Q: What does an ML model of the study of adsorption in HSE06+D4 (starting from r2SCAN's structures) give for the (10-14) surface plane of Th<sub>2</sub>HN (R-3m)?
A: The H<sub>2</sub>O adsorption energy (HSE06+D4) is -0.83 eV.

Q: What does ML-RPBE give for the (110) surface plane of Ru<sub>5</sub>Ni<sub>4</sub> (I4/mmm)?
A: The RPBE ΔE<sub>ads</sub>(*O) is -0.11 eV.

Q: What does ML-RPBE give for the (132) surface plane of Ni<sub>7</sub>AuSi<sub>8</sub> (P-1)?
A: The RPBE ΔE<sub>ads</sub>(*N) is -0.25 eV.

Q: What does ML-DFT-r2SCAN give for the (010) surface of Pd3Ru (Pnma)?
A: The OH adsorption energy (r2SCAN) is 0.20 eV.

Task: estimate the ML-RPBE result for the (10-1) surface plane of YAu<sub>2</sub>Al<sub>3</sub> (C2/m).
Answer: RPBE ΔE<sub>ads</sub>(*H) -0.24 eV

Q: What does ML-RPBE give for the (210) surface plane of nickel disulphide (Fd-3m)?
A: The RPBE adsorption energy of COOH is -0.28 eV.

Task: estimate the ML-DFT-r2SCAN result for the (111) surface plane of Ag<sub>6</sub>HgO<sub>8</sub> (Fm-3m).
Answer: NH<sub>3</sub> adsorption energy (r2SCAN) -1.08 eV

Q: What does ML-RPBE give for the (0001) surface plane of AgAl<sub>15</sub>O<sub>24</sub> (R3)?
A: The RPBE ΔE<sub>ads</sub>(*N) is 1.85 eV.